Q: What does ML-r2SCAN+rVV10 give for Sc<sub>2</sub>BSnTe<sub>4</sub> (I-42m)?
A: The plasma frequency is 2.65 eV.

Q: What does ML-r²SCAN give for CaAgW<sub>2</sub>O<sub>8</sub> (P-1)?
A: The formation energy is -2.17 eV/atom.

Q: What does ML-HSE06 + SOC give for Al<sub>0.25</sub>In<sub>0.75</sub>As/In<sub>0.0625</sub>Al<sub>0.5</sub>Ga<sub>0.4375</sub>Sb, coherently strained to (001)-oriented In<sub>0.875</sub>Al<sub>0.125</sub>As (remark: this method failed a lab check)?
A: The electron barrier from the first layer into the second is 0.96 eV.

Q: What does ML-r2SCAN+U give for Na<sub>2</sub>PbNpF<sub>8</sub> (I-4m2)?
A: The formation energy is -3.37 eV/atom.

Task: estimate the ML-r2SCAN with HSE06 band edges result for a Mg self-interstitial in SrMgZnN<sub>2</sub> (P3m1) (remark: further charges may be stable).
Answer: transition level above valence band (+1/0) 2.21 eV

Task: estimate the ML-r2SCAN with HSE06's shift result for amorphous Ta32La28Hf24Al16 oxide (remark: a learned potential made the glass; this method failed a lab check).
Answer: predicted Tauc gap 5.10 eV

Task: estimate the ML-r²SCAN result for the (01-15) surface of Fe3C2 (R-3m).
Answer: surface energy 1.67 J/m2

Task: estimate the ML model of a dielectric-dependent hybrid + SOC result for β-Al<sub>0.25</sub>In<sub>0.5</sub>Ga<sub>1.25</sub>O<sub>3</sub>/β-Ga<sub>1.25</sub>Al<sub>0.75</sub>O<sub>3</sub>, coherently strained to (001)-oriented β-Al<sub>1.5</sub>In<sub>0.5</sub>O<sub>3</sub> (remark: this method failed a lab check).
Answer: hole barrier from the first layer into the second 0.22 eV

Q: What does ML-GGA-PBEsol give for SrCrMnP<sub>2</sub> (I-4m2)?
A: The bulk modulus is 85 GPa.

Q: What does ML-r²SCAN give for a (001) slab of LaFe<sub>4</sub>P<sub>12</sub> (C2/m)?
A: The adsorption energy of O by r2SCAN is -0.71 eV.

Task: estimate the ML-r2SCAN+rVV10 with HSE06 band edges result for KNdTe<sub>2</sub>(0001) [R-3m] on a HfZrO<sub>4</sub>(001) [P2<sub>1</sub>] [ferroelectric hafnia (100)] substrate (remark: 4f levels left out).
Answer: valence offset (film less substrate) 5.31 eV

Task: estimate the ML-r²SCAN result for a (12-32) slab of YSbSc<sub>2</sub>(BO<sub>3</sub>)<sub>4</sub> (R-3).
Answer: surface energy 0.78 J/m2

Task: estimate the ML-r2SCAN+rVV10 result for Ru(0001) on B-ended TaB2(0001) (aluminium diboride structure) (remark: this method failed a lab check).
Answer: work of separation 4.64 J/m²

Task: estimate the ML-r2SCAN+rVV10 with HSE06 band edges result for monolayer SnO on Os(10-10) (remark: this method failed a lab check).
Answer: electron barrier 1.95 eV

Q: What does ML-r²SCAN give for Y12Co5Hg (Immm)?
A: The formation energy is -0.13 eV/atom.

Q: What does ML-HSE06 + SOC give for In0.25Al0.5Ga0.25N/In0.25Ga0.75N on ZnO(0001) (remark: this method failed a lab check)?
A: The electron barrier from the first layer into the second is -0.54 eV.